Estimated by a model fitted to DFT

| Formula | Functional | Remark | Work of separation [J/m²] |
|---|---|---|---|
| Cu₂ZnSnS₄(001) [I-4]/Ca₃Ti₂O₇(100) [Cmc2₁] junction | ML-r2SCAN+rVV10 | - | 1.17 |
| P63/mmc VP(10-10) on Fm-3m Au(111) | ML-r2SCAN+rVV10 | - | 1.9 |
| Nb₂Se(100) [C2/m]/NaI(100) [Fm-3m] junction | ML-r2SCAN+rVV10 | this method failed a lab check: work of separation | 0.48 |
| Cr(110) on CuAl2-structured W₂B(101) | ML-r2SCAN+rVV10 | this method has passed no lab check, and failed one on pairs that react | 4.59 |
| BaAg₂(121) [Imma]/TaNi₃(010) [Pmmn] junction | ML-r2SCAN+rVV10 | - | 2.63 |
| PbS(100) [Fm-3m]/SrF₂(111) [Fm-3m] junction | ML-r2SCAN+rVV10 | - | 0.31 |
| Cmcm Nb2B3(010) on Pnma SrZnO2(100) | ML-r2SCAN+rVV10 | this method failed a lab check: work of separation | 1.92 |
| K₂SO₄(100) [Pnma]/La₄Ti₃O₁₂(0001) [R-3] junction | ML-r2SCAN+rVV10 | - | 0.86 |